Formula  Method  Remark  Modulus of elasticity [GPa]
TeO$_{2}$–ZrO$_{2}$–HfO$_{2}$–ZnO glass (45 mol% TeO$_{2}$, 30 mol% ZrO$_{2}$, 20 mol% HfO$_{2}$, 5 mol% ZnO)  ML-r2SCAN+rVV10  a learned potential made the glass  73
C$_{21}$H$_{17}$Si$_{62}$ glass (density 2.322 g/cm³)  ML-r2SCAN+rVV10  a learned potential made the glass  129
Se$_{83}$Sb$_{10}$In$_{7}$ glass  ML-r2SCAN+rVV10  a learned potential made the glass  17
HfO$_{2}$–Al$_{2}$O$_{3}$–La$_{2}$O$_{3}$ glass (74.2 mol% HfO$_{2}$, 20.1 mol% Al$_{2}$O$_{3}$, 5.7 mol% La$_{2}$O$_{3}$)  ML-r2SCAN+rVV10  a learned potential made the glass  141
Hf$_{0.48}$Zr$_{0.31}$Al$_{0.21}$O$_{1.47}$N$_{0.28}$ glass  ML-r2SCAN+rVV10  a learned potential made the glass  153
glassy Mo$_{41}$Al$_{36}$W$_{23}$  ML-DFT-r2SCAN  a learned potential made the glass; the modulus is about 15% above a fully relaxed glass's  179
SiO$_{2}$-WO$_{3}$ glass (molar ratio 83:17)  ML-r2SCAN+rVV10  a learned potential made the glass  56
Ba$_{40}$Ge$_{36}$As$_{20}$Sb$_{4}$ glass  ML-r2SCAN+rVV10  a learned potential made the glass  33
amorphous Zr65Si35 oxide  ML-r2SCAN+rVV10  a learned potential made the glass  107
amorphous Ge41Sb21Te38  ML-r2SCAN+rVV10  a learned potential made the glass  32
Si$_{0.62}$Ba$_{0.27}$Ca$_{0.11}$O$_{1.3}$N$_{0.21}$ glass  ML-r2SCAN+rVV10  a learned potential made the glass  67
amorphous Zr96H4 at 3.084 g/cm³  ML-r2SCAN+rVV10  a learned potential made the glass  116
Se$_{52}$La$_{41}$As$_{7}$ glass  ML-r2SCAN+rVV10  a learned potential made the glass  46
Te$_{64}$Si$_{31}$Ge$_{5}$ glass  ML-r2SCAN+rVV10  a learned potential made the glass  18
amorphous Mg61B39 oxynitride with 22% N  ML-r2SCAN+rVV10  a learned potential made the glass  104
ZnO–Ta$_{2}$O$_{5}$–TiO$_{2}$ glass (61.9 mol% ZnO, 29 mol% Ta$_{2}$O$_{5}$, 9 mol% TiO$_{2}$)  ML-r2SCAN+rVV10  a learned potential made the glass  94
Ba$_{0.42}$Al$_{0.39}$Hf$_{0.19}$O$_{0.94}$N$_{0.3}$ glass  ML-r2SCAN+rVV10  a learned potential made the glass  73
ZrO$_{2}$–Ta$_{2}$O$_{5}$–TiO$_{2}$ glass (63.4 mol% ZrO$_{2}$, 24.2 mol% Ta$_{2}$O$_{5}$, 12.4 mol% TiO$_{2}$)  ML-r2SCAN+rVV10  a learned potential made the glass  117
Ta$_{2}$O$_{5}$–Y$_{2}$O$_{3}$–SiO$_{2}$ glass (65.4 mol% Ta$_{2}$O$_{5}$, 26.9 mol% Y$_{2}$O$_{3}$, 7.7 mol% SiO$_{2}$)  ML-r2SCAN+rVV10  a learned potential made the glass  96
Se$_{63}$Ge$_{21}$Sb$_{16}$ glass  ML-r2SCAN+rVV10  a learned potential made the glass  17
glassy Ti$_{64}$Mo$_{19}$B$_{17}$  ML-DFT-r2SCAN  a learned potential made the glass; the modulus is about 15% above a fully relaxed glass's  127
amorphous Sn14Ge11Ta50Se25  ML-r2SCAN+rVV10  a learned potential made the glass  84
Sb$_{61}$Te$_{18}$In$_{11}$Se$_{10}$ glass  ML-r2SCAN+rVV10  a learned potential made the glass  30
glassy Fe$_{44}$Sr$_{27}$Mo$_{15}$W$_{14}$  ML-DFT-r2SCAN  a learned potential made the glass; the modulus is about 15% above a fully relaxed glass's  47